At the ML-r2SCAN+rVV10 level, amorphous 90.1SiO₂–6Al₂O₃–3.8P₂O₅ (mol%) (remark: a learned potential made the glass) shows a ΔE_f of -2.93 eV per atom.

At the ML-r2SCAN+rVV10 level, amorphous Sn79Ga10In7Zn4 oxide (remark: a learned potential made the glass) shows a ΔE_f of -1.76 eV per atom.